Surrogate-model predictions

{"formula": "zinc-blende ZnSe", "sg": "F-43m, cubic", "case": "migration of the C_Se–Vac_Se pair, q=-2", "xc": "ML-HSE06", "migration barrier [eV]": 2.39}
{"formula": "wurtzite BeO", "case": "substitutional F on the O site paired with substitutional P on the O site", "xc": "ML-predicted HSE06", "remark": "shallow levels aren't counted", "donor level (+1/0) above Ev [eV]": 2.78}
{"formula": "monoclinic ZrO2", "sg": "P21/c", "case": "Hf on Zr's site next to interstitial Li", "xc": "surrogate HSE06", "binding energy for neutral pair from neutral constituents (positive if bound) [eV]": 0.01}
{"formula": "cubic MgO", "sg": "Fm-3m, cubic", "case": "substitutional Hf on the Mg site paired with a F interstitial defect", "xc": "estimated HSE06", "binding energy for (Hf_Mg–F_i)^{+1} from Hf_Mg^{+2} + F_i^{-1} (positive if bound) [eV]": 1.12}
{"formula": "zircon-type ZrSiO4", "sg": "I41/amd, tetragonal", "case": "Hf_i diffusion, q=+2", "xc": "estimated r²SCAN", "migration barrier [eV]": 0.62}
{"formula": "2H-AlN", "case": "substitutional As on the N site paired with substitutional Sc on the Al site", "xc": "estimated HSE06", "remark": "shallow levels aren't counted", "donor level (+1/0) above Ev [eV]": 1.46}
{"formula": "wurtzite GaN", "sg": "P63mc", "case": "Cu on Ga's site next to Si on N's site", "xc": "ML-estimated HSE06", "binding energy for neutral pair from neutral constituents (positive if bound) [eV]": 2.33}
{"formula": "orthorhombic HfO2", "sg": "Pca21, orthorhombic", "case": "substitutional Cu on the Hf site paired with an O interstitial", "xc": "ML-predicted HSE06", "binding energy for neutral pair from neutral constituents (positive if bound) [eV]": 1.54}